Surrogate-model predictions

{"compound": "bulk 2H-WS2", "system": "Ti-on-W substitution in the first coordination shell of a single Ti atom replacing W", "method": "estimated HSE06", "complex binding energy for total charge -2 [eV]": -0.16}
{"compound": "cubic In2O3", "system": "Ca on In's site next to a vacancy of O", "method": "surrogate HSE06", "remark": "shallow levels aren't counted", "transition level above valence band (+2/+1) [eV]": 0.07}
{"compound": "θ-Al2O3", "system": "Si on Al's site next to Ta on Al's site", "method": "ML-predicted HSE06", "charge-conserving binding energy for Si_Al(-1) + Ta_Al(-1) → Si_Al–Ta_Al(-2) [eV]": 1.01}
{"compound": "CaF2", "system": "interstitially diffusing Pd carrying total charge 0, fluorite-type", "method": "estimated HSE06", "migration barrier [eV]": 0.81}
{"compound": "La2O3", "space_group": "P-3m1", "system": "interstitial Zr diffusion, hexagonal, charge 0", "method": "estimated r2SCAN", "migration energy [eV]": 1.1}
{"compound": "cubic Y2O3", "system": "Si_Y-Co_i pair", "method": "ML-predicted HSE06", "binding energy (positive if they attract) (between neutral defects) [eV]": 1.56}
{"compound": "ZnS", "space_group": "F-43m", "system": "interstitial Co diffusion, zinc-blende, charge +3", "method": "ML-HSE06", "migration barrier [eV]": 1.18}
{"compound": "ZrO2", "space_group": "P42/nmc", "system": "Sn migration by the vacancy mechanism, tetragonal, on Zr's site, paired with a vacancy of Zr, charge -4", "method": "ML-HSE06", "diffusion barrier [eV]": 2.92}
{"compound": "4H-SiC", "system": "substitutional B on the C sublattice paired with a Na_i interstitial", "method": "estimated HSE06", "remark": "shallow levels aren't counted", "+1/0 level below the conduction band minimum [eV]": 2.93}
{"compound": "α-quartz SiO2", "system": "substitutional P on the O sublattice beside F on the O site", "method": "estimated HSE06", "remark": "shallow levels aren't counted", "transition level above valence band (0/-2) [eV]": 6.7}
{"compound": "zinc-blende GaAs", "system": "Fe_i interstitial beside Hf on the Ga site", "method": "ML-predicted HSE06", "binding energy (positive if they attract) (between neutral defects) [eV]": 0.16}
{"compound": "InGaZnO4", "space_group": "P2/m", "system": "nearest-neighbor pair of silicon in place of one oxygen atom and hafnium replacing a gallium atom, an ordered alloy", "method": "ML-estimated HSE06", "remark": "shallow levels aren't counted", "0/-1 charge-state transition energy above the VBM [eV]": 2.21}
{"compound": "diamond-cubic Ge", "space_group": "Fd-3m", "system": "Bi on Ge's site next to interstitial Li", "method": "estimated HSE06", "association energy for Bi_Ge(+1) + Li_i(+1) + 2 e⁻ → Bi_Ge–Li_i(0) [eV]": 0.06}
{"compound": "HfZrO4", "space_group": "Pc", "system": "Si occupying one Zr site immediately neighbouring the C_O substitutional defect, an ordered alloy", "method": "estimated HSE06", "remark": "shallow levels aren't counted", "energy of the +6/+4 transition below the conduction band bottom [eV]": 3.35}
{"compound": "alpha-quartz GeO2", "system": "extra Cu atom between lattice sites next to Sr occupying one Ge site", "method": "ML-HSE06", "binding energy (Fermi level at the host's own trapped hole's level) [eV]": -0.64}
{"compound": "hafnon, HfSiO4", "system": "extra H atom between lattice sites adjacent to the Sc_Hf substitutional defect", "method": "surrogate HSE06", "remark": "shallow levels aren't counted", "ε(+1/0) − E_V [eV]": 0.1}
{"compound": "C", "space_group": "Fd-3m", "system": "one Sb atom in place of a host C atom directly beside an interstitial Na atom", "method": "surrogate HSE06", "neutral complex dissociation energy [eV]": 0.85}
{"compound": "diamond cubic Si", "space_group": "Fd-3m", "system": "nearest-neighbor pair of a vacancy on the Si site and Ge on the Si site", "method": "ML-HSE06", "remark": "shallow levels aren't counted", "E_C − ε(0/-1) [eV]": 0.43}
{"compound": "zinc-blende InP", "system": "nearest-neighbour pair of one Ta atom in place of a host In atom and an extra Cu atom between lattice sites", "method": "estimated HSE06", "binding energy associated with Ta_In(+1) + Cu_i(+1) → Ta_In–Cu_i(+2) [eV]": -0.13}
{"compound": "wurtzite GaN", "space_group": "P63mc", "system": "Nb_Ga-Ti_Ga pair", "method": "ML-estimated HSE06", "remark": "shallow levels aren't counted", "ε(+3/+2) referenced to the valence band edge [eV]": 1.59}
{"compound": "ZrSiO4", "space_group": "I41/amd", "system": "La_Zr-O_Zr complex", "method": "ML-predicted HSE06", "binding energy for La_Zr(-1) + O_Zr(0) → La_Zr–O_Zr(-1) [eV]": 0.7}
{"compound": "wurtzite ZnO", "system": "substitutional Zr on the Zn sublattice diffusing with a Zn vacancy with charge 0", "method": "estimated r2SCAN", "migration energy [eV]": 1.49}
{"compound": "zinc-blende ZnSe", "system": "extra, interstitial cobalt atom beside a sulfur atom occupying a selenium site", "method": "surrogate HSE06", "remark": "shallow levels aren't counted", "position of the +1/0 level above the VBM [eV]": 2.38}
{"compound": "sinoite (Si2N2O)", "system": "complex of boron replacing a silicon atom and indium on the silicon site", "method": "surrogate HSE06", "defect-pair binding energy for B_Si(0) + In_Si(0) → B_Si–In_Si(0) [eV]": 1.02}